Predictions of a model fitted to DFT (not simulated directly).

We ran ML-r2SCAN+rVV10 on Y$_{4}$C$_{5}$(100)/nickel oxide (100) (remark: this method failed a lab check) and found that its work of separation per unit area is 1.7 J m⁻².

We ran ML-r2SCAN+rVV10 on LiTa$_{3}$O$_{8}$(110)/molybdenum(110) (remark: this method failed a lab check) and found that its work of separation per unit area is 2.0 J m⁻².

When Pnnm CuSe2(101) on I-4 ZnAl2Te4(100) is calculated with ML-r2SCAN+rVV10 (remark: this method failed a lab check), the work of separation per unit area is 0.3 J m⁻².

We ran ML-r2SCAN+rVV10 on Ti$_{5}$Te$_{4}$(100)/Hf$_{3}$Al$_{3}$C$_{5}$(0001) (remark: this method failed a lab check) and found that its work of separation per unit area is 1.2 J m⁻².

We ran ML-r2SCAN+rVV10 on lutetium titanate (100)/ErAuSn(100) (remark: this method failed a lab check) and found that its work of separation per unit area is 1.4 J m⁻².

When Sr$_{2}$SnS$_{4}$(010)/silica(110) [P4$_{2}$/mnm] is calculated with ML-r2SCAN+rVV10 (remark: this method failed a lab check), the work of separation per unit area is 0.5 J m⁻².

We ran ML-r2SCAN+rVV10 on GeAsSe(001)/tungsten disilicide (001), fit 2 (remark: this method failed a lab check) and found that its work of separation per unit area is 0.9 J m⁻².

We ran ML-r2SCAN+rVV10 on P42/mnm TaO2(110) on Pm-3m KTaO3(110) (remark: this method failed a lab check) and found that its work of separation per unit area is 1.7 J m⁻².

We ran ML-r2SCAN+rVV10 on LaMg(100)/molybdenum trioxide (100) (remark: this method failed a lab check) and found that its work of separation per unit area is 4.8 J m⁻².

We ran ML-r2SCAN+rVV10 on Pd$_{4}$Se(110)/AlGaN$_{2}$(100) [wurtzite (11-20)] (remark: this method failed a lab check) and found that its work of separation per unit area is 2.3 J m⁻².

We ran ML-r2SCAN+rVV10 on AlGa$_{3}$N$_{4}$(010) [wurtzite (11-20)]/Pt$_{2}$Si$_{3}$(0001), fit 2 (remark: this method failed a lab check) and found that its work of separation per unit area is 2.3 J m⁻².

When P63/mmc Zr2InN(0001) on Amm2 BaTiO3(100) is calculated with ML-r2SCAN+rVV10 (remark: this method failed a lab check), the work of separation per unit area is 3.0 J m⁻².

We ran ML-r2SCAN+rVV10 on Ba$_{3}$W$_{2}$O$_{9}$(01$\bar{1}$2)/AuSn(10$\bar{1}$1) (remark: this method failed a lab check) and found that its work of separation per unit area is 0.6 J m⁻².

When copper(110)/diiridium phosphide (111), fit 2 is calculated with ML-r2SCAN+rVV10 (remark: this method failed a lab check), the work of separation per unit area is 3.3 J m⁻².

We ran ML-r2SCAN+rVV10 on Sr$_{2}$Sn(001)/tetragonal hafnium oxide (001) (remark: this method failed a lab check) and found that its work of separation per unit area is 1.1 J m⁻².

When P-3m1 BaMg2Sb2(10-11) on R-3m Bi2Te3(0001) is calculated with ML-r2SCAN+rVV10 (remark: this method failed a lab check), the work of separation per unit area is 0.4 J m⁻².